Machine-learning estimates, not calculations

Crystal  Functional  Remark  Work of separation [J/m²]
Ir(001) on MoO3(100) (molybdite structure)  estimated r²SCAN+rVV10  this method failed a lab check: a work of adhesion's change between two substrates  1.18
hexagonal titanium(10-11)/orthorhombic hafnium digermanide (010) junction  estimated r²SCAN+rVV10  -  4.34